Surrogate-model predictions

Crystal & Symmetry & Case & Functional & Result \\
\hline
alpha-Al2O3 & R-3c & nearest-neighbor pair of a Mg atom occupying an Al site and B on the Al site & ML-predicted HSE06 & complex binding energy, B_Al(+1) + Mg_Al(0) → B_Al–Mg_Al(+1) 0.82 eV \\
Hf0.5Zr0.5O2 in hafnia's polar orthorhombic form, with Hf and Zr in alternate (001) planes & - & Si_Zr-Te_O complex & ML-HSE06 & fixed-charge binding energy (q = +2) 2.14 eV \\
baddeleyite-type HfO2 & - & Ta-on-Hf substitution adjacent to a single K interstitial & estimated HSE06 & binding energy (positive if they attract) (Ta_Hf(-1) + K_i(+1) → Ta_Hf–K_i(0)) 0.56 eV \\
β-Ga2O3 & - & Si_Ga-K_i pair & ML-predicted HSE06 & equilibrium binding energy at the conduction band's bottom -0.36 eV \\
ZB GaAs & - & F on the As site next to Te in place of one As atom & ML-estimated HSE06 & binding energy of the pair in charge state +1 0.59 eV \\
Si & - & complex of a substitutional Te impurity and a substitutional vanadium impurity & ML-predicted HSE06 & pair binding energy (Fermi energy at mid-gap, positive = bound) 1.36 eV \\